Estimated by a model fitted to DFT

{"compound": "CdZnTe2(001) [zincblende (100)]/CaO2(001) interface", "method": "estimated r²SCAN+rVV10", "work of interfacial separation [J/m²]": 0.38}
{"compound": "Pm-3m TmAu(110) on R-3 Mo3Te4(01-12)", "method": "estimated r²SCAN+rVV10", "work of interfacial separation [J/m²]": 1.65}
{"compound": "Sr(001) deposited on Zr-terminated CaZrO3(010) (orthorhombic perovskite structure)", "method": "estimated r²SCAN+rVV10", "remark": "this method failed a lab check: a work of adhesion's change between two substrates", "work of separation (WoS) [J/m²]": 1.23}
{"compound": "Pt(111)/Au2O3(010) interface", "method": "estimated r²SCAN+rVV10", "remark": "this method failed a lab check: work of separation", "work of interfacial separation [J/m²]": 2.4}